1. TaPd2/c-BN(110): ML-r2SCAN specific interfacial energy 3.80 J/m2
2. rhombohedral Al1 B6 Bi1 O18 Sr6 [R-3]: ML-HSE06 estimated bandgap 5.49 eV
3. orthorhombic Ni1 O3 Sc1 [Cmcm]: ML-HSE06 estimated bandgap 0.26 eV
4. Co(0001) deposited on MgGa2O4(001): ML-r2SCAN+rVV10 with HSE06 band edges electron barrier height 1.63 eV